ML-r2SCAN+rVV10 predicts that ordered Hg₀.₅Zn₀.₅S in P3m1 (remark: without LO-TO splitting) has a highest-frequency Γ mode without LO–TO splitting of 318 cm⁻¹. ML-r2SCAN+rVV10 predicts that Rb₂AgInCl₆ in Fm3̄m (remark: without LO-TO splitting) has a highest-frequency Γ mode without LO–TO splitting of 312 cm⁻¹.